Machine-learning estimates, not calculations

At the estimated r²SCAN+rVV10 level, the NbO(100)/InSb(100) interface (remark: this method failed a lab check: work of separation) shows a work of separation of 2 J/m².
At the estimated r²SCAN+rVV10 level, the ScS(100)/KTbS2(10-11) interface (remark: this method failed a lab check: work of separation) shows a work of separation of 0.5 J/m².
According to estimated r²SCAN+rVV10, the TaB(111)/rhombohedral MoS2(0001) interface (remark: this method failed a lab check: work of separation) has a work of separation of 1 J/m².
At the estimated r²SCAN+rVV10 level, Be(0001) on top of α-silicon nitride-structured Si3N4(0001) (remark: this method failed its lab check) shows a work of separation of 2.1 J/m².
At the estimated r²SCAN+rVV10 level, Re(0001) on top of diamond-structured C(110) (remark: this method failed its lab check) shows a work of separation of 5.4 J/m².
At the estimated r²SCAN+rVV10 level, the ScNiBi(110)/MgH2(100) interface shows a work of separation of 1.3 J/m².
According to estimated r²SCAN+rVV10, Im-3m Nb(110) on Fm-3m YB12(111) has a work of separation of 7 J/m².
At the estimated r²SCAN+rVV10 level, the PdHg(101)/PbBr2(001) interface (remark: this method failed a lab check: work of separation) shows a work of separation of 0.5 J/m².
At the estimated r²SCAN+rVV10 level, the IrO2(101)/TaB(001) interface shows a work of separation of 4.3 J/m².
According to estimated r²SCAN+rVV10, the RuAl(110)/Na2PtO2(011) interface (remark: this method failed a lab check: work of separation) has a work of separation of 0.8 J/m².
According to estimated r²SCAN+rVV10, the WC(10-10)/SrMg(111) interface has a work of separation of 2.6 J/m².
At the estimated r²SCAN+rVV10 level, the Hf2Si(101)/ScGe(111) interface shows a work of separation of 3.4 J/m².
At the estimated r²SCAN+rVV10 level, P63mc InN(0001)A on P-3m1 MgCl2(0001) shows a work of separation of 0.2 J/m².
At the estimated r²SCAN+rVV10 level, P63/mcm Ta5N6(0001) on Pnnm InS(010) (remark: this method failed a lab check: work of separation) shows a work of separation of 2.4 J/m².
According to estimated r²SCAN+rVV10, Pm-3m VIr3(100) on I4/mcm Ir3Si(110) has a work of separation of 7.7 J/m².
At the estimated r²SCAN+rVV10 level, the Ru7B3(0001)/Ag2BaS2(0001) interface (remark: this method failed a lab check: work of separation) shows a work of separation of 2.2 J/m².
At the estimated r²SCAN+rVV10 level, the LaZn5(10-10)/ZnSe(110) interface (remark: this method failed a lab check: work of separation) shows a work of separation of 1.6 J/m².
According to estimated r²SCAN+rVV10, P4mm BaTiO3(210) on P3121 GaPO4(10-10) has a work of separation of 0.9 J/m².
At the estimated r²SCAN+rVV10 level, the PrH2(111)/MgSb2O6(001) interface (remark: this method failed a lab check: work of separation) shows a work of separation of 3.8 J/m².
According to estimated r²SCAN+rVV10, the LaNi2(100)/NiSb2(010) interface has a work of separation of 2.8 J/m².
At the estimated r²SCAN+rVV10 level, the BaMoO3(100)/Mo3Si(110) interface shows a work of separation of 3.5 J/m².
At the estimated r²SCAN+rVV10 level, Ag(001) on top of Ti-terminated Ti3SiC2(0001) (remark: this method has passed no lab check, and failed one on pairs that react) shows a work of separation of 3.3 J/m².
At the estimated r²SCAN+rVV10 level, Im-3m Cr(111) on Cmc21 Mg2PN3(100) (remark: this method failed a lab check: work of separation) shows a work of separation of 2.2 J/m².
At the estimated r²SCAN+rVV10 level, the Nb3Sn(100)/Ni3Sn4(20-1) interface shows a work of separation of 3.2 J/m².
According to estimated r²SCAN+rVV10, Pm-3n Mo3Ge(100) on Pnma LaBO3(101) (remark: this method failed a lab check: work of separation) has a work of separation of 1.5 J/m².
According to estimated r²SCAN+rVV10, the CaTi2O4(001)/cubic GaN(100) interface (remark: this method failed a lab check: work of separation) has a work of separation of 2.8 J/m².
At the estimated r²SCAN+rVV10 level, Fm-3m PbSe(100) on P-3m1 CaO2H2(0001) shows a work of separation of 0.3 J/m².
At the estimated r²SCAN+rVV10 level, the NiB(110)/TiN(100) interface shows a work of separation of 2.3 J/m².
At the estimated r²SCAN+rVV10 level, Fm-3m Au(111) on Pm-3m YPd3(111) shows a work of separation of 3 J/m².
At the estimated r²SCAN+rVV10 level, Cmcm NbB(010) on P42/mnm IrO2(100) shows a work of separation of 5.5 J/m².
According to estimated r²SCAN+rVV10, Pd(111) on top of Ti-terminated Ti2SC(0001) (remark: this method has passed no lab check, and failed one on pairs that react) has a work of separation of 5.5 J/m².
According to estimated r²SCAN+rVV10, the cubic TaN(100)/Lu2Ti2O7(110) interface (remark: this method failed a lab check: work of separation) has a work of separation of 1.4 J/m².